Formula & Method & Remark & Interlayer separation energy [J m⁻²] \\
\hline
two-layer CoTe slab & ML-r2SCAN+rVV10 & this method failed a lab check & 0.368 \\